crystal & space group & functional & remark & result \\
\hline
Zn0.1875Mg0.8125Se/Hg0.1875Cd0.8125S on InP(001) & - & ML-HSE06 with spin–orbit coupling & this method failed a lab check & conduction-band edge of Hg$_{0.1875}$Cd$_{0.8125}$S above that of Zn$_{0.1875}$Mg$_{0.8125}$Se -1.3 eV \\
Cu2Sr3P4 & P21/c & ML-r²SCAN+rVV10 & - & average LTC at 300 K excluding isotope scattering, from r2SCAN Boltzmann transport calculations 3 W/(m·K) \\